Surrogate-model predictions

## Sb(0001)/YB-terminated YB2(11−21) (aluminium diboride structure)
ML-predicted r²SCAN+rVV10 results
remark: this method has passed no lab check, and failed one on pairs that react
W_sep: 0.91 J/m2

## NbB2(10-11)/RuAl(100) stack
ML-predicted r²SCAN+rVV10 results
W_sep: 5.28 J/m2

## Ag(110)/ScTe(10-10) stack
ML-predicted r²SCAN+rVV10 results
W_sep: 0.7 J/m2

## Fe(100)/InAs(100) stack
ML-predicted r²SCAN+rVV10 results
remark: this method failed a lab check: work of separation
W_sep: 2.41 J/m2